# Surrogate-model predictions for known or invented materials (not simulated directly)

ML-r2SCAN+rVV10 with HSE06 band edges run on CaSn2F6 (P-1), substitutional indium on the tin site (remark: further charges may be stable) finished: (0/1−) acceptor level below the conduction band = 2.5 eV
ML-r²SCAN run on Fe3Ga2Ag (P6/mmm) finished: absolute value of the spin polarization at E_F = 18 %
ML-r²SCAN run on BaCuGaGe (P4/nmm) finished: estimated E_g^SOC = 0.0 eV
ML-r2SCAN with HSE06 band edges run on Ta3B4 on AlN(000-1) (remark: this method failed a lab check) finished: hole Schottky barrier = 3.6 eV
ML-r²SCAN run on Y3NbZn4B12Rh17 (P4_2/nmc) finished: position of the reflectivity dip = 507 nm
ML-r²SCAN run on YSc4Pd5 (P4/mmm) finished: transverse acoustic velocity = 2.4 km/s
ML-r2SCAN+rVV10 run on BiInS3 (Pnma) finished: elastic constant C44 = 22 GPa
ML-r²SCAN run on Sc8Nb2ZnSi3SbC5 (P-1) finished: hyperbolic spectral bandwidth Δ(ħω) = 0.00 eV
ML-r²SCAN run on Sc10Cu8Sn2Au5 (Pbca) finished: reflectance at the dip = 43 %
ML-r²SCAN run on Ti3Sn2O10 (Pbcn), at 300 K finished: median free path ℓ of the phonons that carry heat = 23 nm
ML-r2SCAN shifted to the HSE06 gap run on LiV3Si2O14 (P1) finished: direct-transition absorption coefficient α(589 nm) = 0 per μm
ML-HSE06 run on Y2OPo2 (Ibam) finished: estimated minimum direct band gap = 0.8 eV